Estimates for ideal, clean interfaces

When MgCO3(10−14) (calcite type) with a Ni(111) overlayer is calculated with ML-estimated r²SCAN+rVV10 (remark: this method failed a lab check: a work of adhesion's change between two substrates), the interfacial cleavage energy is 0.66 J/m2. We ran ML-estimated r²SCAN+rVV10 on P6/mmm NbAu2(11-20) on P-6m2 InSe(0001) (remark: this method failed a lab check: work of separation) and found that its work of separation (WoS) is 0.91 J/m2. We ran ML-estimated r²SCAN+rVV10 on P-3m1 BaMg2Bi2(0001) on Pmc21 AlGaN2(100) [wurtzite (11-20)] and found that its work of separation (WoS) is 1.16 J/m2. We ran ML-estimated r²SCAN+rVV10 on Im-3m Na(100) on Fm-3m Yb(100) and found that its work of separation (WoS) is 0.72 J/m2. We ran ML-estimated r²SCAN+rVV10 on P-3m1 TiSe2(0001) on Pnma LaYO3(001) (remark: this method failed a lab check: work of separation) and found that its work of separation (WoS) is 0.6 J/m2. We ran ML-estimated r²SCAN+rVV10 on Pm-3m TbHg(100) on R-3 NiTiO3(0001) (remark: this method failed a lab check: work of separation) and found that its work of separation (WoS) is 3.42 J/m2. We ran ML-estimated r²SCAN+rVV10 on P63mc BeO(10-10) on R-3m TlSbTe2(0001) and found that its work of separation (WoS) is 0.29 J/m2. We ran ML-estimated r²SCAN+rVV10 on C2/c Lu2SiO5(10-1) on Fm-3m NaBr(110) and found that its work of separation (WoS) is 0.55 J/m2. We ran ML-estimated r²SCAN+rVV10 on P-62m TaN(11-20) on F-43m InAs(110) (remark: this method failed a lab check: work of separation) and found that its work of separation (WoS) is 0.73 J/m2. We ran ML-estimated r²SCAN+rVV10 on Fm-3m Ca(111) on P6/mmm YbSi2(10-11) and found that its work of separation (WoS) is 1.47 J/m2. We ran ML-estimated r²SCAN+rVV10 on Im-3m Li(110) on I4/m Zr5Te4(110) and found that its work of separation (WoS) is 1.05 J/m2. When P63/mmc Zn(0001) on Pnma SrGd2O4(100) is calculated with ML-estimated r²SCAN+rVV10 (remark: this method failed a lab check: work of separation), the work of separation (WoS) is 0.69 J/m2.